Estimates, from a fitted model

For each compound: ML-estimated band-gap energy [electron volts]; ML-estimated static dielectric constant; ML-estimated Debye temperature [K]; ML-estimated total thermal conductivity [W/(cm K)]; ML-estimated volume per atom V₀ [Å³]
LaMgSiF: 1.0, 19, 389, 0.0345, 20.7
Be2SnGeAs4 (I-4): 1.2, 13, 373, 0.136, 20.7
Rb$_{2}$NdNaCl$_{6}$ (Fm-3m): 6.3, 7.6, 192, 0.0083, 30.9
Li$_{0.5}$Na$_{1.5}$SiS$_{3}$ (Cmc2$_{1}$): 3.8, 8, 298, 0.0120, 21.8
Al$_{0.02}$O$_{0.98}$: 3.2, 4.1, 224, 0.0242, 14.26
InAs$_{0.98}$Sb$_{0.02}$: 0.37, 15, 244, 0.145, 28.0
DyAgSe$_{2}$: 1.8, 16, 201, 0.0087, 24.8
Na$_{2}$In$_{2}$GeTe$_{6}$: 1.5, 12, 137, 0.0069, 34.1
Dy$_{2}$CuO$_{4}$: 1.6, 16, 382, 0.065, 12.35
Sr$_{4}$P$_{2}$(Se$_{2}$O$_{7}$)$_{3}$: 4.8, 9, 311, 0.0127, 14.82
Tb4V0.05Ti0.95Se4O4 (C2/m): 0.21, 27, 275, 0.0153, 19.07
LaAl0.25Ga0.75Se2O: 2.1, 16, 246, 0.0137, 22.0
SrAs$_{2}$(AgO$_{2}$)$_{4}$: 2.4, 11, 233, 0.0101, 14.50
CuGa$_{0.45}$Cr$_{0.55}$O$_{2}$: 3.0, 10, 465, 0.0408, 11.03
Sn$_{2}$SbS$_{1.76}$Se$_{0.24}$I$_{3}$: 1.6, 35, 146, 0.00499, 33.1
Zn$_{0.1}$In$_{2}$Hg$_{0.9}$Se$_{4}$: 1.4, 13, 175, 0.0125, 27.9
AgSe$_{0.8}$Ti$_{0.2}$O$_{4}$: 1.9, 11, 251, 0.0203, 14.39
Hg$_{0.84}$Mg$_{0.16}$S: 1.3, 18, 168, 0.0083, 24.4
Cs$_{2}$NaTbCl$_{6}$: 6.9, 7.5, 190, 0.0073, 31.1
Bi2S0.12Te2.88: 0.20, 130, 161, 0.0115, 33.4
Zn$_{0.6}$Ca$_{0.4}$O: 4.0, 13, 432, 0.056, 12.83
Na$_{0.42}$Li$_{0.58}$AsSe$_{2}$: 1.5, 19, 202, 0.0089, 23.6
CsPb0.67Sn0.33I3: 1.4, 27, 112, 0.00262, 46.5
Sc$_{0.9}$Bi$_{0.1}$TlSe$_{2}$ (R-3m): 0.8, 35, 200, 0.0094, 25.9
Ca$_{6}$Ge$_{6}$H$_{12}$S$_{24}$: 3.6, 11, 303, 0.0179, 18.88
SrCdGeO$_{4}$ (Ama2): 3.9, 10, 347, 0.0232, 14.91
Zn$_{0.62}$Hg$_{0.38}$Se: 1.0, 14, 204, 0.0111, 24.6
Gd$_{1.94}$La$_{0.06}$SnBeO$_{6}$: 5.2, 17, 453, 0.0309, 12.01
K0.9Rb0.1NO3: 4.3, 4.6, 244, 0.0120, 15.96
Ge$_{0.94}$Si$_{0.06}$O$_{2}$: 5.0, 7.6, 421, 0.110, 12.66
RbLiTe (Pnma): 3.0, 8, 182, 0.0120, 32.4
CoTeH6C2Cl5: 2.6, 4.5, 194, 0.0120, 16.79